Calculated results with some random noise added

- rutile O2Sn, tin-vacancy-assisted migration of tin-site strontium, -6 charge state: approximate HSE06 (remark: The guest and the vacancy have formal charges of one sign, so they may repel, and be kept together only by the definition) E_mig for 3D diffusion 2.2 eV
- cuprite Cu2O, interstitial zinc (Zn_{i}) diffusion, +2 charge state: approximate r²SCAN (remark: In r2SCAN a form with the displaced host atom further from the guest, or the host further rearranged, lies up to 0.1 eV below the lowest compact form; The lowest form's or the saddle's largest moves, in the smaller cell and then in HSE06, add up to over 0.8 Å, so HSE06's value is less sure) E_mig for 3D diffusion 0.38 eV
- zinc-blende SeZn, interstitial tantalum (Ta_{i}) diffusion, +2 charge state, unpaired electrons: 3: approximate r²SCAN (remark: If the spin changes on the way, to 1 unpaired electrons, the barrier in r2SCAN could be as low as 1.30 eV) E_mig for 3D diffusion 1.94 eV
- zinc-blende TeZn, zinc-vacancy-assisted migration of zinc-site aluminum, -1 charge state: approximate r²SCAN E_mig for 3D diffusion 1.08 eV